ML-r2SCAN shifted to the HSE06 gap gives LiCrSnS4 (space group Imma) a birefringence at 589 nm of 0.100.

ML-r2SCAN+rVV10 shifted to the HSE06 gap predicts that orthorhombic KCsNpSe<sub>3</sub> (space group Cmcm) has a birefringence at 589 nm of 0.55.

ML-r2SCAN shifted to the HSE06 gap gives trigonal CsAcFeH<sub>6</sub> (space group P3m1) a birefringence at 589 nm of 0.113.

ML-r2SCAN+rVV10 shifted to the HSE06 gap gives tetragonal ZnAs<sub>6</sub>H<sub>30</sub>C<sub>23</sub>Br<sub>2</sub>O<sub>5</sub> (space group P4<sub>2</sub>) a birefringence at 589 nm of 0.040.

ML-r2SCAN shifted to the HSE06 gap predicts that tetragonal FrInH<sub>4</sub> (space group I4<sub>1</sub>/amd) has a birefringence at 589 nm of 0.0075.

ML-r2SCAN+rVV10 shifted to the HSE06 gap gives hexagonal Cs<sub>5</sub>LiHfTiTe<sub>4</sub>Se<sub>3</sub> (space group P-6m2) a birefringence at 589 nm of 0.35.

ML-r2SCAN shifted to the HSE06 gap predicts that monoclinic tungsten sulfide selenide (space group Pm) has a birefringence at 589 nm of 1.38.

ML-r2SCAN+U+rVV10 shifted to the HSE06 gap predicts that triclinic C<sub>3</sub>H<sub>4</sub>CoN<sub>5</sub> (space group P-1) has a birefringence at 589 nm of 0.34.

ML-r2SCAN shifted to the HSE06 gap gives SrAg2SeF6 (space group P21/c) a birefringence at 589 nm of 0.078.

ML-r2SCAN shifted to the HSE06 gap predicts that Ca5Ta8Zn5O30 (space group P-3c1) has a birefringence at 589 nm of 0.081.

ML-r2SCAN shifted to the HSE06 gap+SOC gives TlBSe4 (space group C2/c) a birefringence at 589 nm of 0.76.

ML-r2SCAN+rVV10 shifted to the HSE06 gap gives trigonal Mg<sub>2</sub>CdS<sub>3</sub> (space group P-3m1) a birefringence at 589 nm of 0.0117.

ML-r2SCAN+rVV10 shifted to the HSE06 gap gives monoclinic C<sub>3</sub>H<sub>10</sub>Br<sub>3</sub>CdAl (space group P2<sub>1</sub>/c) a birefringence at 589 nm of 0.028.

ML-r2SCAN+U predicts that W4O7 (space group P-1) has a birefringence at 589 nm of 0.58.

ML-r2SCAN shifted to the HSE06 gap gives monoclinic LiSO<sub>2</sub>F (space group P2<sub>1</sub>/m) a birefringence at 589 nm of 0.27.

ML-r2SCAN shifted to the HSE06 gap gives trigonal BaCrRu<sub>2</sub>O<sub>8</sub> (space group P-3) a birefringence at 589 nm of 0.38.

ML-r2SCAN shifted to the HSE06 gap predicts that rhombohedral Ba<sub>7</sub>HgIr<sub>2</sub>O<sub>12</sub> (space group R32) has a birefringence at 589 nm of 0.55.

ML-r2SCAN+rVV10 shifted to the HSE06 gap gives triclinic Cs<sub>2</sub>As<sub>2</sub>Se<sub>3</sub>S (space group P-1) a birefringence at 589 nm of 0.42.

ML-r2SCAN+rVV10 shifted to the HSE06 gap predicts that orthorhombic K<sub>2</sub>NaTlP<sub>2</sub> (space group Ibam) has a birefringence at 589 nm of 0.63.

ML-r2SCAN+rVV10 shifted to the HSE06 gap predicts that monoclinic KNaPu<sub>2</sub>Br<sub>8</sub> (space group P2/m) has a birefringence at 589 nm of 0.067.

ML-r2SCAN shifted to the HSE06 gap predicts that ZrNbN3 (space group R3m) has a birefringence at 589 nm of 0.46.

ML-r2SCAN+U shifted to the HSE06 gap gives ZnRbN3 (space group P-1) a birefringence at 589 nm of 1.30.

ML-r2SCAN+U shifted to the HSE06 gap predicts that monoclinic BiMnO(PO<sub>4</sub>) (space group Pc) has a birefringence at 589 nm of 0.046.

ML-r2SCAN+rVV10 shifted to the HSE06 gap gives orthorhombic LiGe<sub>3</sub>N<sub>4</sub> (space group Aea2) a birefringence at 589 nm of 0.063.

ML-r2SCAN shifted to the HSE06 gap gives K2CaThF8 (space group I-4m2) a birefringence at 589 nm of 0.0036.

ML-r2SCAN shifted to the HSE06 gap gives monoclinic Fr<sub>4</sub>K<sub>3</sub>Rb<sub>2</sub>Y<sub>3</sub>F<sub>18</sub> (space group Cc) a birefringence at 589 nm of 0.0032.

ML-r2SCAN shifted to the HSE06 gap+SOC predicts that tetragonal ZnInAlS<sub>4</sub> (space group I-4) has a birefringence at 589 nm of 0.0178.

ML-r2SCAN shifted to the HSE06 gap predicts that trigonal BaNbVO<sub>6</sub> (space group P3) has a birefringence at 589 nm of 0.227.

ML-r2SCAN shifted to the HSE06 gap gives Ba7TiN6 (space group Pbcn) a birefringence at 589 nm of 0.085.

ML-r2SCAN shifted to the HSE06 gap gives SrGaON (space group Pca21) a birefringence at 589 nm of 0.075.

ML-r2SCAN shifted to the HSE06 gap predicts that monoclinic PbSi<sub>4</sub>O<sub>9</sub> (space group C2) has a birefringence at 589 nm of 0.036.

ML-r2SCAN+rVV10 shifted to the HSE06 gap gives triclinic C<sub>21</sub>H<sub>15</sub>NO<sub>3</sub> (space group P-1) a birefringence at 589 nm of 0.59.